All values below are estimates from a machine-learned model of what the named method would give, not calculations or measurements. Some random noise has been added.

The segregation energy (best interface site versus semiconductor bulk, negative values favour pile-up) obtained with surrogate r²SCAN for an interface between HfMo2 and Si (001) containing O at an interstitial site (remark: an idealized interface) is -0.6 eV.
Entry for the Ru_i defect at the Ge (001) face beneath a layer of SiO2 (remark: an idealized interface; a learned potential made the glass): surrogate r²SCAN interface segregation energy = -0.92 eV.
Within surrogate r²SCAN, the segregation energy per atom (most stable interface position minus a position inside the semiconductor) for ZrNi3 (relaxed from COD 1523228) on Si (001) with As on a host lattice site at the interface (remark: an idealized interface) comes to -0.8 eV.
Surrogate r²SCAN puts the segregation energy per dopant atom for an interface between Ho0.7Si0.3O1.41N0.16 and Ge (001) containing Cl at an interstitial site (remark: an idealized interface; a learned potential made the glass) at -2.6 eV.
The surrogate r²SCAN number for the segregation energy (energy change on moving the dopant from inside the semiconductor to its most stable interface site) of an extra H atom between lattice sites at the Ca/Ge (001) interface (remark: an idealized interface) is -1.00 eV.
The surrogate r²SCAN prediction for the segregation energy of one W atom in an interstitial position placed at the ZrGe-on-SiGe (001) interface (remark: an idealized interface) is about -3.0 eV.
